Surrogate-model predictions (not calculations).

amorphous In$_{15}$Sb$_{17}$Te$_{68}$ by ML-r²SCAN+rVV10 (remark: a learned potential made the glass) -> tensile modulus 22.1 GPa
HfNiB$_4$ in Pbam, No. 55, (100) surface plane by ML-RPBE -> E$_{ads}$(O) from RPBE -1.45 eV
largely disordered LaMo on amorphous ZrO2 by ML-DFT-r2SCAN (remark: a learned potential made the glass) -> unrelaxed interfacial separation energy per unit area 4.01 J m⁻²
Ca$_2$NbN$_3$ in Cmc2$_1$, No. 36 by ML-DFT-r2SCAN -> hole eff. mass 2.57 mₑ